amorphous Hf67Ba33 oxynitride with 50% N by ML-r2SCAN+rVV10 (remark: a learned potential made the glass) -> E_form -2.51 eV atom⁻¹
amorphous In2O3–SiO2–ZnO (62.6 mol% In2O3, 32.5 mol% SiO2, 4.9 mol% ZnO) by ML-r2SCAN+rVV10 (remark: a learned potential made the glass) -> E_form -2.05 eV atom⁻¹
amorphous Bi36As24Te31S9 (at.%) by ML-r2SCAN+rVV10 (remark: a learned potential made the glass) -> E_form -0.06 eV atom⁻¹
amorphous TeO2–GeO2 (69 mol% TeO2, 31 mol% GeO2) by ML-r2SCAN+rVV10 (remark: a learned potential made the glass) -> E_form -1.28 eV atom⁻¹
amorphous (La2O3)0.41(Al2O3)0.23(SiO2)0.361 by ML-r2SCAN+rVV10 (remark: a learned potential made the glass) -> E_form -3.49 eV atom⁻¹
amorphous (SnO2)0.515(Al2O3)0.198(MgO)0.287 by ML-r2SCAN+rVV10 (remark: a learned potential made the glass) -> E_form -2.44 eV atom⁻¹
amorphous Ge60N40 (density 2.510 g/cm³) by ML-r2SCAN+rVV10 (remark: a learned potential made the glass) -> E_form -0.05 eV atom⁻¹
amorphous Si0.83Al0.17O0.8N0.74 by ML-r2SCAN+rVV10 (remark: a learned potential made the glass) -> E_form -1.99 eV atom⁻¹